Formula; Symmetry; Case; Method; ΔE_H (RPBE) [eV]
Sn₂NbMg₃; P-3m1; (11-20) face; ML-RPBE; -0.58